Compound, Space group, Theory, Estimated smallest valence-to-conduction band separation at the same k-point [eV]
Ag2I8Sn3, #12, ML-HSE06, 2.54
AgCoH6Na2, #164, ML-HSE06, 3.27